Surrogate-model predictions

Within ML-estimated HSE06, mobile interstitial Ti in the +2 charge state in ZrO2 (tetragonal) is found to have a kinetic barrier to long-range diffusion of 2.13 eV.

Within ML-r2SCAN, Ar on interstitial sites in the -2 charge state in hafnon, HfSiO4 is found to have a long-range migration barrier of 0.56 eV.

S atom at an interstitial site with charge 0 in HfO2 [Pca21] (polar orthorhombic) was studied in estimated r2SCAN, where its activation energy for migration equals 1.05 eV.

The -2 state of Sr substituting Zn and migrating via a Zn vacancy in ZnSe (zinc-blende) was studied in ML-estimated HSE06, where its migration barrier equals 1.81 eV.